Q: What does ML-r2SCAN+U shifted to the HSE06 gap give for PtCu2F8 [Fmm2, orthorhombic]?
A: The refractive index at 589 nm is 1.78.

Task: estimate the ML-r2SCAN+rVV10 shifted to the HSE06 gap result for C18H14F4I2N4 [C2/m, monoclinic].
Answer: refractive index at 589 nm 1.87

Q: What does ML-r2SCAN+rVV10 shifted to the HSE06 gap give for CaCs3Cl5 [I4/mcm, tetragonal]?
A: The refractive index at 589 nm is 1.64.

Q: What does ML-r2SCAN shifted to the HSE06 gap give for KIO4 [I41/a, tetragonal]?
A: The refractive index at 589 nm is 1.75.

Task: estimate the ML-r2SCAN+rVV10 shifted to the HSE06 gap result for BiYTe3 [P63/mmc, hexagonal].
Answer: refractive index at 589 nm 4.57

Task: estimate the ML-r2SCAN+rVV10 shifted to the HSE06 gap result for PdTa2O7 [Pnma].
Answer: refractive index at 589 nm 2.73

Q: What does ML-r2SCAN+U shifted to the HSE06 gap give for CrAl3Ca4SiBO14 [P1, triclinic]?
A: The refractive index at 589 nm is 1.73.

Q: What does ML-r2SCAN shifted to the HSE06 gap give for NbGdSr4O8 [P2/m, monoclinic]?
A: The refractive index at 589 nm is 1.99.

Task: estimate the ML-r2SCAN+U shifted to the HSE06 gap result for CuSrTeO6 [P-31c, trigonal].
Answer: refractive index at 589 nm 2.63

Q: What does ML-r2SCAN+rVV10 shifted to the HSE06 gap give for P5H8N3ClO4 [P-1, triclinic]?
A: The refractive index at 589 nm is 1.70.

Q: What does ML-r2SCAN shifted to the HSE06 gap give for K4H5OsF13 [P21]?
A: The refractive index at 589 nm is 1.45.

Task: estimate the ML-r2SCAN+U shifted to the HSE06 gap result for Rb2Cr3SeF16 [Amm2].
Answer: refractive index at 589 nm 1.53

Task: estimate the ML-r2SCAN shifted to the HSE06 gap + SOC result for Sr2PoF2 [I4/mmm, tetragonal].
Answer: refractive index at 589 nm 2.45

Task: estimate the ML-r2SCAN+rVV10 shifted to the HSE06 gap result for GeN2Br2 [C2/m].
Answer: refractive index at 589 nm 2.16

Task: estimate the ML-r2SCAN+rVV10 shifted to the HSE06 gap result for TaHfTlS6 [P312, trigonal].
Answer: refractive index at 589 nm 3.95

Q: What does ML-r2SCAN+rVV10 shifted to the HSE06 gap give for ZrGeTe3S [Cmc21, orthorhombic]?
A: The refractive index at 589 nm is 4.06.